Estimated by a model fitted to DFT

W(100) [Im-3m] grown on monoclinic TaAs2(20-1) | surrogate r2SCAN+rVV10 | interface separation energy 3.92 J m⁻²
hexagonal Hf(10-11) grown on cubic Ni(100) | surrogate r2SCAN+rVV10 | interface separation energy 5.07 J m⁻²
cubic ScAuSn(110) grown on cubic AlP(110) | surrogate r2SCAN+rVV10 | interface separation energy 1.46 J m⁻²
tetragonal YSi2(101) grown on rhombohedral RbHoSe2(10-14) | surrogate r2SCAN+rVV10 (remark: this method failed a lab check: work of separation) | interface separation energy 0.78 J m⁻²
hexagonal LiPd(0001) grown on rhombohedral Bi2Te3(0001) | surrogate r2SCAN+rVV10 (remark: this method failed a lab check: work of separation) | interface separation energy 1.31 J m⁻²
Amm2 BaTiO3(100) on I-42m Cu2HgGeS4(001) | surrogate r2SCAN+rVV10 | interface separation energy 0.89 J m⁻²
monoclinic Pd7Se2(001) grown on hexagonal TaS2(0001) | surrogate r2SCAN+rVV10 | interface separation energy 1.28 J m⁻²
tetragonal Zr3Te(100) grown on cubic Li(110) | surrogate r2SCAN+rVV10 | interface separation energy 1.5 J m⁻²